Approximate values: calculated results with some random noise added.

For I$\bar{4}$2m Cu$_2$ZnGeSe$_4$(103)/I$\bar{4}$2d AgAlS$_2$(103), the valence band lineup (film measured from the substrate) expected from approximate r2SCAN+rVV10 with HSE06 band edges is 1.21 eV.
Result for F$\bar{4}$3m CdS(100)/I$\bar{4}$ ZnAl$_2$Te$_4$(100), approximate r2SCAN+rVV10 with HSE06 band edges level, valence band lineup (film measured from the substrate): about -1.08 eV.
The valence band lineup (film measured from the substrate) for P$\bar{4}$m2 Si$_3$Ge(110) [diamond structure (100)]/P4/nmm ThOS(001), according to approximate r2SCAN+rVV10 with HSE06 band edges, is 1.39 eV.
For P21/c As2Se3(010) on F-43m ScNiBi(110), the valence band lineup (film measured from the substrate) at the approximate r2SCAN+rVV10 with HSE06 band edges level of theory is -1.2 eV.
Next is P4bm Ba$_2$TiSi$_2$O$_8$(100)/Cmc2$_1$ Bi$_2$GeO$_5$(110), where approximate r2SCAN+rVV10 with HSE06 band edges puts the valence band lineup (film measured from the substrate) at about -1.03 eV.
The value we adopt for the approximate r2SCAN+rVV10 with HSE06 band edges valence band lineup (film measured from the substrate) of Fm-3m BaSe(100) on F-43m AlP(110) is 0.38 eV.
We report the approximate r2SCAN+rVV10 with HSE06 band edges valence band lineup (film measured from the substrate) for Cmcm Ta$_3$N$_5$(001)/Cmce P(010) as -0.29 eV.
According to approximate r2SCAN+rVV10 with HSE06 band edges, the valence band lineup (film measured from the substrate) for P2$_1$/c Ag$_2$SiS$_3$(10$\bar{1}$)/P$\bar{3}$m1 La$_2$O$_3$(0001) equals about 0.92 eV.
The approximate r2SCAN+rVV10 with HSE06 band edges value of the valence band lineup (film measured from the substrate) for P$\bar{4}$m2 InGaAs$_2$(100) [zincblende (110)]/P$\bar{3}$m1 CaMg$_2$Sb$_2$(0001) is about 0.1 eV.
For C2/m Al2O3(100) on Cmc21 SrBi2Ta2O9(100), approximate r2SCAN+rVV10 with HSE06 band edges gives the valence band lineup (film measured from the substrate) as 0.7 eV.
For a system consisting of P$\bar{3}$m1 PtS$_2$(0001)/Fd$\bar{3}$m Ge(111), the approximate r2SCAN+rVV10 with HSE06 band edges valence band lineup (film measured from the substrate) is -0.61 eV.
Approximate r2SCAN+rVV10 with HSE06 band edges valence band lineup (film measured from the substrate) for P6$_3$/m Sr$_3$GaN$_3$(0001)/P6$_3$mc ZnS(0001)A [4H polytype]: -0.18 eV.
As for P21/c ZrO2(11-1) on Fm-3m K2PtCl6(100), the valence band lineup (film measured from the substrate) with approximate r2SCAN+rVV10 with HSE06 band edges comes out at about 0.22 eV.
The valence band lineup (film measured from the substrate) that approximate r2SCAN+rVV10 with HSE06 band edges assigns to C2/m SrBi$_2$O$_4$(100)/Fm$\bar{3}$m CrN(100) is about -1.44 eV.
At the approximate r2SCAN+rVV10 with HSE06 band edges level, the valence band lineup (film measured from the substrate) for Fm$\bar{3}$m Xe(111)/C2/c Ta$_2$O$_5$(100) is 0.9 eV.
Turning to R$\bar{3}$m NaInSe$_2$(01$\bar{1}$2)/Pnma TaVO$_5$(010), the approximate r2SCAN+rVV10 with HSE06 band edges valence band lineup (film measured from the substrate) amounts to about 1.45 eV.
The approximate r2SCAN+rVV10 with HSE06 band edges prediction for the valence band lineup (film measured from the substrate) of R-3c LaAlO3(11-20) on Fd-3m Bi2Sn2O7(110) is about 0.40 eV.
